Properties predicted by machine learning for possibly hypothetical materials:

compound & method & equilibrium interface separation d_eq [angstrom] \\
\hline
interface between Fe (110) and WO2 (111) (tugarinovite type) & ML-r2SCAN+rVV10 & 1.60 \\
interface between Rh (001) and Si-ended Mo3Si (110) (A15 type) & ML-r2SCAN+rVV10 & 1.46 \\
Ba(110) on YVO4(110) (zircon structure) & ML-r2SCAN+rVV10 & 1.71 \\
interface between Cu (001) and Na2O (111) (antifluorite type) & ML-r2SCAN+rVV10 & 2.78 \\
interface between Ga (010) and Ti5Si3 (10−10) (Mn5Si3 type) & ML-r2SCAN+rVV10 & 1.68 \\
Sb(0001) on SrO-ended SrTiO3(001) (cubic perovskite structure) & ML-r2SCAN+rVV10 & 3.34 \\
interface between Cu3Au (111) and TiAl-ended Ti3AlC (001) (antiperovskite type) & ML-r2SCAN+rVV10 & 2.11 \\
interface between TiAl (101) and Ta-ended Ta2N (0001) (ε-Fe2N type) & ML-r2SCAN+rVV10 & 2.26 \\
interface between Os (0001) and Li2O (111) (antifluorite type) & ML-r2SCAN+rVV10 & 2.71 \\
Sn(100) on W2B(101) (CuAl2 structure) & ML-r2SCAN+rVV10 & 1.92 \\
Au(111) on MoN-ended MoN(11−20) (δ-MoN structure) & ML-r2SCAN+rVV10 & 2.34 \\
interface between Pb (001) and Pt2Si (101) (ThH2 type) & ML-r2SCAN+rVV10 & 2.14 \\
interface between Ir (111) and Mo-ended MoC (0001) (tungsten carbide type) & ML-r2SCAN+rVV10 & 2.25 \\
interface between AgMg (110) and BaWO4 (101) (scheelite type) & ML-r2SCAN+rVV10 & 2.42 \\
interface between Au (001) and O-ended PdCoO2 (0001) (delafossite type) & ML-r2SCAN+rVV10 & 2.16 \\
interface between Sr (111) and Sr-ended SrHfO3 (010) (orthorhombic perovskite type) & ML-r2SCAN+rVV10 & 2.60 \\